1. Rb2H14N2Sm2O16S4 (space group No. 14): ML-r2SCAN+rVV10 electron DOS effective mass 0.65 m₀
2. Sc6Bi9Rh5Se30 (space group Cc): ML-r2SCAN+rVV10 electron DOS effective mass 1.29 m₀
3. Gd8Ga8Te6Se7 (space group No. 166): ML-HSE06 electron DOS effective mass 1.29 m₀
4. InAl2TiO6 (space group Pbcn): ML-r2SCAN+U electron DOS effective mass 0.91 m₀
5. C9H20Cl2Sb2O5Pt (space group No. 2): ML-r2SCAN+rVV10 electron DOS effective mass 6.5 m₀
6. Ba5TeSe4 (space group Immm): ML-r2SCAN+rVV10 electron DOS effective mass 0.92 m₀
7. CsKSc2PaSe6 (space group No. 2): ML-r2SCAN+rVV10 electron DOS effective mass 3.7 m₀
8. Ra2ZnCr4CuF16 (space group No. 1): ML-r2SCAN+U electron DOS effective mass 6.4 m₀
9. chlorobenzoic acid (space group No. 4): ML-r2SCAN+rVV10 electron DOS effective mass 6.2 m₀
10. Rb2Na4Lu3IrF18 (space group No. 4): ML-r2SCAN electron DOS effective mass 11.7 m₀
11. Ra6Sr2ThTa2O15 (space group Cm): ML-r2SCAN electron DOS effective mass 0.66 m₀
12. KLiScBiF8 (space group No. 1): ML-r2SCAN electron DOS effective mass 4.5 m₀
13. Zn(HSeO4)2 (space group No. 14): ML-r2SCAN electron DOS effective mass 0.51 m₀
14. CsGaH3 (space group No. 2): ML-r2SCAN electron DOS effective mass 1.50 m₀
15. RbSr2CuS2 (space group No. 114): ML-r2SCAN+rVV10 electron DOS effective mass 1.11 m₀
16. KFe(SeO3)(SeO4) (space group R-3m): ML-r2SCAN+U electron DOS effective mass 9.9 m₀
17. ZnBeS2 (space group No. 122): ML-r2SCAN electron DOS effective mass 0.58 m₀
18. MoB2O6 (space group No. 1): ML-r2SCAN electron DOS effective mass 6.3 m₀
19. KSrMoCl6 (space group P-31c): ML-r2SCAN+U+rVV10 electron DOS effective mass 11.7 m₀
20. Cs4NaU3Cl14 (space group No. 15): ML-r2SCAN+U+rVV10 electron DOS effective mass 5.2 m₀
21. Ca6ScC3Br9N6 (space group No. 12): ML-r2SCAN electron DOS effective mass 7.7 m₀
22. CsNa2NpCl6 (space group R3): ML-r2SCAN+rVV10 electron DOS effective mass 24.4 m₀
23. Si5H3NOF2 (space group No. 109): ML-r2SCAN+rVV10 electron DOS effective mass 2.08 m₀
24. Rb2CuBr4 (space group Pnma): ML-r2SCAN+rVV10 electron DOS effective mass 8.4 m₀
25. SnSiS3 (space group No. 1): ML-r2SCAN electron DOS effective mass 1.49 m₀
26. InCr(BO3)2 (space group R-3): ML-r2SCAN+U electron DOS effective mass 4.5 m₀
27. BaSrGe (space group F-43m): ML-r2SCAN electron DOS effective mass 0.64 m₀
28. LuMoO4Cl (space group P-1): ML-r2SCAN electron DOS effective mass 2.27 m₀
29. aluminium trichloride (space group No. 12): ML-r2SCAN+rVV10 electron DOS effective mass 1.57 m₀
30. Ni4Ag3Se3O12F5 (space group No. 2): ML-r2SCAN+U electron DOS effective mass 0.46 m₀
31. LiGe3AsTe5 (space group No. 160): ML-r2SCAN electron DOS effective mass 0.57 m₀
32. FrCrI3 (space group C2/m): ML-r2SCAN+U+rVV10 electron DOS effective mass 5.3 m₀